Estimates, from a fitted model

Columns: ML-estimated H_V [GPa]; ML-estimated bulk modulus [GPa]; ML-estimated θ_D [kelvin]; ML-estimated volume per atom [Å³/atom]
Tl21In25 0.22, 34.7, 88, 27.4
Cu23Ag6 2.7, 132, 300, 12.90
Cd2Fe 1.9, 74, 230, 18.23
Nd3In5O12 9, 158, 410, 13.95
Mn2Cd3Sn18 1.3, 54, 190, 25.0
Mg7Ti2N6O26 2.4, 63, 490, 11.85
LiH6NCl4 0.46, 15.4, 280, 13.65
TaNbVSW 7.4, 217, 310, 15.70